Approximate values from a learned model.

ML-r2SCAN meta-GGA predicts that SrHfIn2Mg (Imm2) has an absorption cross section per particle volume (C_abs/V) for a small sphere immersed in water, 400 to 700 nm of 16 μm²/μm³.
ML-r2SCAN + SOC predicts that Cs3B6H12S4I (Pc, No. 7) has a VB spin splitting of 3.0 meV.